Approximate values: calculated results with some random noise added.

Next is Mo in Ni at 400 K, where approximate r²SCAN puts the segregation energy at the most favorable site at about -0.3 eV.
For sulfur in tungsten at 750 K, the segregation energy at the most favorable site expected from approximate r²SCAN is about -4.11 eV.
Approximate r²SCAN | indium in tungsten at 750 K | segregation energy at the most favorable site | -1.57 eV
For tin in tantalum at 400 K, we find the approximate r²SCAN segregation energy at the most favorable site to be about -0.45 eV.
For P in Mo at 600 K, the approximate r²SCAN segregation energy at the most favorable site is about -2.52 eV.
System: iridium in tungsten at 600 K; functional: approximate r²SCAN; segregation energy at the most favorable site: about -2.47 eV.
For boron in molybdenum at 600 K, approximate r²SCAN gives the segregation energy at the most favorable site as about -4.03 eV.
Entry for Sr in Ru at 400 K: approximate r²SCAN segregation energy at the most favorable site = -2.6 eV.
For reference, the approximate r²SCAN segregation energy at the most favorable site for tantalum in aluminum at 650 K is about -0.5 eV.
The entry for S solute in hcp Co at 700 K records the approximate r²SCAN segregation energy at the most favorable site as -0.41 eV.
Checked the approximate r²SCAN segregation energy at the most favorable site for S in Ag at 500 K and got -0.79 eV.
With the approximate r²SCAN functional, the segregation energy at the most favorable site for technetium in aluminum at 450 K works out to about -1.0 eV.
The segregation energy at the most favorable site obtained with approximate r²SCAN for magnesium in iridium at 850 K is -0.61 eV.
The segregation energy at the most favorable site obtained with approximate r²SCAN for Mg solute in hcp Co at 800 K is about -0.6 eV.
Note that the approximate r²SCAN segregation energy at the most favorable site for Zr in Mo at 500 K is -1.1 eV.
At the approximate r²SCAN level, the segregation energy at the most favorable site for boron in palladium at 450 K is about -0.2 eV.
Density functional theory with approximate r²SCAN puts the segregation energy at the most favorable site for tellurium in tantalum at 600 K at -0.82 eV.
Turning to magnesium in cobalt at 400 K, the approximate r²SCAN segregation energy at the most favorable site amounts to about -1.18 eV.
